| compound | space group | theory | estimated band gap [eV] |
|---|---|---|---|
| Li5 Mg1 Na1 Te4 | R3m, #160 | ML-HSE06 | 2.99 |